Crystal; Space group; System; Theory; Remark; Result
HfCr6Ge6; P6/mmm; -; ML-DFT-r2SCAN; -; modulus of elasticity in shear 111 GPa
β-AlGaO3/β-AlIn0.5Ga0.5O3 on β-AlIn0.25Ga0.75O3(001); -; -; an ML model of a dielectric-dependent hybrid+SOC; this method failed a lab check; electron barrier from β-AlGaO3 into β-AlIn0.5Ga0.5O3 -0.80 eV
FeCo3; P4/mmm; neutral Fe vacancy, Fe-rich; ML-DFT-r2SCAN; -; E_form 2.03 eV
film of RuAl(110) on litharge-type PbO(001); -; -; ML-r2SCAN+rVV10; this method failed a lab check; W_sep 0.98 J/m2
AlTiN2; #11; -; ML-DFT-r2SCAN; -; predicted band-gap energy 0.00 eV
AgHf3; #221; (111) face; ML-RPBE; -; adsorption energy of atomic carbon at the GGA-RPBE level 0.35 eV
a-Ge26Si18Se38S18 (at.%); -; -; ML-r2SCAN+rVV10; a learned potential made the glass; elastic modulus 22.1 GPa
GeClF3; Cmc21; (110) surface; ML-r2SCAN+rVV10; -; surface energy γ 0.09 J/m2
amorphous ZrO2–crystalline NbZrN2 interface; -; -; ML-DFT-r2SCAN; a learned potential made the glass; unrelaxed work of adhesion 2.41 J/m2
P21/m HfSe3(001) on C2/c Nb2O5(001); -; -; ML-r2SCAN+rVV10; this method failed a lab check; W_sep 0.29 J/m2
Sc17Zn3SiC3; #146; -; ML-DFT-r2SCAN; -; compression modulus 76 GPa
a-Zr0.66La0.34O0.93N0.6; -; -; ML-DFT-r2SCAN; a learned potential made the glass; low-frequency dielectric constant 27.6